Estimated by a model fitted to DFT

ML-HSE06 run on monoclinic ZrO2, Ga_O-Zn_Zr complex (remark: shallow levels aren't counted) finished: transition level above valence band (+3/+1) = 2.41 eV
ML-HSE06 run on polar orthorhombic HfO2, Mo substituting for Hf with Be at an interstitial site as its nearest neighbour (remark: shallow levels aren't counted) finished: +3/+2 ionization level above the VBM = 2.74 eV
ML-estimated HSE06 run on alpha-quartz SiO2, interstitial N next to interstitial O (remark: shallow levels aren't counted) finished: transition level above valence band (0/-1) = 4.05 eV
ML-estimated HSE06 run on β-Ga2O3, As_O substitutional defect immediately neighbouring Cl occupying one O site (remark: shallow levels aren't counted) finished: +6/+4 ionization level above the VBM = 0.79 eV
surrogate HSE06 run on HfZrO4 [Pc], nearest-neighbour pair of O at an interstitial site and a single Cd atom replacing Hf, an ordered alloy (remark: shallow levels aren't counted) finished: transition level above valence band (-2/-4) = 2.56 eV
surrogate HSE06 run on wurtzite AlN, complex of substitutional As on the N site and interstitial Ni at nearest-neighbour separation (remark: shallow levels aren't counted) finished: transition level above valence band (+2/+1) = 1.42 eV
ML-predicted HSE06 run on wurtzite GaN, empty Ga lattice site and an interstitial Li atom on neighbouring sites (remark: shallow levels aren't counted) finished: thermodynamic charge transition level (-1/-2) from the valence band = 1.47 eV
ML-estimated HSE06 run on 3C-SiC, B_C-Be_C complex (remark: shallow levels aren't counted) finished: thermodynamic charge transition level (+1/0) from the valence band = 0.48 eV